Machine-learning estimates, not calculations

Within surrogate r²SCAN+rVV10, Im-3m Cs(110) on Fm-3m ZrB12(100) is found to have an interface separation energy of 1.3 J m⁻².
PrH₂(110) deposited on La₂Zr₂O₇(110) was studied in surrogate r²SCAN+rVV10 (remark: this method failed a lab check: work of separation), where its interface separation energy equals 1.1 J m⁻².
Within surrogate r²SCAN+rVV10, LaRh₂(110) deposited on Pt(110) is found to have an interface separation energy of 4.9 J m⁻².
Within surrogate r²SCAN+rVV10, Au(111) on corundum-structured In₂O₃(112̄0) (remark: this method failed a lab check: a work of adhesion's change between two substrates) is found to have a work of interfacial separation per unit area of 1 J m⁻².
K₂PdCl₆(111) deposited on MgF₂(110) was studied in surrogate r²SCAN+rVV10, where its interface separation energy equals 0.3 J m⁻².
Within surrogate r²SCAN+rVV10, NbGa₃(101) deposited on NbAs₂(001) is found to have an interface separation energy of 2.6 J m⁻².
Al(001) on Ti-terminated Ti₂AlC(0001) was studied in surrogate r²SCAN+rVV10 (remark: this method has passed no lab check, and failed one on pairs that react), where its work of interfacial separation per unit area equals 4.1 J m⁻².
Within surrogate r²SCAN+rVV10, SiTe₂(0001) deposited on V₃B₂(201) is found to have an interface separation energy of 2.4 J m⁻².
Pnma PtSi(100) on Pm-3m NdCd(110) was studied in surrogate r²SCAN+rVV10, where its interface separation energy equals 2.8 J m⁻².
cubic TaN(100) deposited on ZrB₂(0001) was studied in surrogate r²SCAN+rVV10, where its interface separation energy equals 4.5 J m⁻².
Within surrogate r²SCAN+rVV10, C2/c Ta6S(100) on P63mc AlN(11-20) (remark: this method failed a lab check: work of separation) is found to have an interface separation energy of 2.9 J m⁻².
Ti₅Si₄(001) deposited on Ca(111) was studied in surrogate r²SCAN+rVV10, where its interface separation energy equals 2 J m⁻².
Within surrogate r²SCAN+rVV10, Ca₂Ta₂O₇(100) deposited on CaTe(100) is found to have an interface separation energy of 0.8 J m⁻².
TiTc(100) deposited on V₃B₂(110) was studied in surrogate r²SCAN+rVV10, where its interface separation energy equals 6.6 J m⁻².
Within surrogate r²SCAN+rVV10, Pd₄S(001) deposited on TmIn₃(100) is found to have an interface separation energy of 3.5 J m⁻².
YRh₂(111) deposited on NbB(111) was studied in surrogate r²SCAN+rVV10, where its interface separation energy equals 3.7 J m⁻².
Within surrogate r²SCAN+rVV10, PrMg₂(100) deposited on MgO(100) (remark: this method failed a lab check: work of separation) is found to have an interface separation energy of 0.9 J m⁻².
Within surrogate r²SCAN+rVV10, P6422 TaSi2(10-10) on P63/mmc MoTe2(0001) (remark: this method failed a lab check: work of separation) is found to have an interface separation energy of 0.9 J m⁻².
Within surrogate r²SCAN+rVV10, Ni(111) on NbB(111) (remark: this method has passed no lab check, and failed one on pairs that react) is found to have a work of interfacial separation per unit area of 4.6 J m⁻².
Nb₃Te₄(101̄0) deposited on YAlO₃(001) was studied in surrogate r²SCAN+rVV10 (remark: this method failed a lab check: work of separation), where its interface separation energy equals 1.1 J m⁻².
Pm-3m RbCaF3(100) on P-3m1 MgCl2(0001) was studied in surrogate r²SCAN+rVV10, where its interface separation energy equals 0.2 J m⁻².
ZrPtGe(001) deposited on AgScSe₂(0001) was studied in surrogate r²SCAN+rVV10 (remark: this method failed a lab check: work of separation), where its interface separation energy equals 1.8 J m⁻².
Within surrogate r²SCAN+rVV10, P63/mmc AuSn(10-11) on Fm-3m Th(111) is found to have an interface separation energy of 2.6 J m⁻².
Pmmn Ag3Sn(001) on P42/mnm RuO2(110) was studied in surrogate r²SCAN+rVV10, where its interface separation energy equals 1.5 J m⁻².
Within surrogate r²SCAN+rVV10, SnO₂(101) deposited on MgAl₂O₄(111) is found to have an interface separation energy of 2.1 J m⁻².
Zn(101̄0) deposited on Pt₃Ge₂(100) was studied in surrogate r²SCAN+rVV10, where its interface separation energy equals 2.6 J m⁻².
Within surrogate r²SCAN+rVV10, P4/mmm CoPt(100) on F-43m BP(100) (remark: this method failed a lab check: work of separation) is found to have an interface separation energy of 4.1 J m⁻².
Within surrogate r²SCAN+rVV10, SrPd₂(111) deposited on MgB₉N(0001) (remark: this method failed a lab check: work of separation) is found to have an interface separation energy of 2.4 J m⁻².
Within surrogate r²SCAN+rVV10, hexagonal MoTe₂(0001) deposited on LiOH(001) is found to have an interface separation energy of 0.2 J m⁻².
Within surrogate r²SCAN+rVV10, TiSi₂(111) [Fddd] deposited on Cu₂SnTe₃(010) is found to have an interface separation energy of 0.9 J m⁻².
Cu(111) deposited on GdTaO₄(010) was studied in surrogate r²SCAN+rVV10 (remark: this method failed a lab check: work of separation), where its interface separation energy equals 0.8 J m⁻².
PtSe₂(0001) deposited on La₂O₂Se(011̄1) was studied in surrogate r²SCAN+rVV10 (remark: this method failed a lab check: work of separation), where its interface separation energy equals 0.4 J m⁻².